Surrogate-model predictions

Within surrogate r2SCAN+rVV10, an Ir(100)/ZrTe2(0001) stack is found to have a work of separation of 1.75 J/m². Within surrogate r2SCAN+rVV10, a Ba5Ta4O15(0001)/CaPdF6(01-12) stack is found to have a work of separation of 0.55 J/m². Within surrogate r2SCAN+rVV10, a Rb2HgO2(001)/BaZrO3(110) stack is found to have a work of separation of 0.31 J/m². an YZn(110)/Zn2V2O7(110) stack was studied in surrogate r2SCAN+rVV10 (remark: this method failed a lab check: work of separation), where its work of separation equals 2.26 J/m². P-421m AgYTe2(001) on P-421m BaS3(001) was studied in surrogate r2SCAN+rVV10, where its work of separation equals 0.87 J/m². a HfH2(101)/Ni2Si(100) stack was studied in surrogate r2SCAN+rVV10, where its work of separation equals 3.16 J/m². a LuPd(111)/SrMg(110) stack was studied in surrogate r2SCAN+rVV10, where its work of separation equals 1.87 J/m². R-3 Ba2BiSbO6(10-14) on I4/mmm Bi2O2Se(103) was studied in surrogate r2SCAN+rVV10, where its work of separation equals 0.8 J/m².